Neural-network predictions (not first-principles results):

With ML-hybrid DFT (HSE06), we obtain for Hg₂TeSeCl₂ [C2/m, No. 12] an estimated energy gap of 2.0 eV.